Estimated by a model fitted to DFT

* wurtzite AlN, complex of Hf in place of one Al atom and Sn substituting for Al: ML-estimated HSE06 complex binding energy with E_F at the valence band's top -0.56 eV
* low quartz (SiO2), C_O-O_i pair: surrogate HSE06 complex binding energy, C_O(-2) + O_i(-2) → C_O–O_i(-4) -2.24 eV
* silicon, nearest-neighbour pair of an extra O atom between lattice sites and the Fe_i defect: ML-estimated HSE06 neutral-state association energy 0.43 eV
* wurtzite GaN (P63mc), Mg_Ga substitutional defect adjacent to a single Re atom replacing Ga: ML-predicted HSE06 binding energy (positive if they attract) (Fermi level at the valence band's top) 1.22 eV